Rough figures, taken from calculations and perturbed at random

1. HfO2 (space group Pca21), substitutional C on the O sublattice: approximate HSE06 (remark: the host may rearrange around C_O(+6); C_O(+6) may not be converged; the host may rearrange around C_O(+4)) energy of the +6/+4 transition above the valence band top 2.4 eV
2. wurtzite GaN (space group P63mc), Mg on Ga's site next to Sn on Ga's site: approximate HSE06 charge-conserving binding energy for Mg_Ga(-1) + Sn_Ga(+1) → Mg_Ga–Sn_Ga(0) 0.53 eV
3. alpha-Al2O3, one Cl atom in place of a host O atom and Y at a site normally held by Al side by side: approximate HSE06 E(+2/+1) − E_VBM 0.35 eV
4. 3C-SiC (space group F-43m), B-on-C substitution directly beside the B_C substitutional defect: approximate HSE06 binding energy (positive if they attract) (B_C(0) + B_C(0) → B_C–B_C(0)) 0.96 eV
5. crystalline InGaZnO4, with Ga and Zn ordered in rows, Al substituting for Zn beside an Al atom occupying a Zn site: approximate HSE06 charge-neutral pair binding energy -0.13 eV
6. monoclinic ZrO2 (space group P21/c), C occupying one O site with the Ca-on-Zr substitution as its nearest neighbour: approximate HSE06 (remark: the host may rearrange around C_O–Ca_Zr(+1)) binding energy (positive if they attract) (C_O(+3) + Ca_Zr(-2) → C_O–Ca_Zr(+1)) 1.44 eV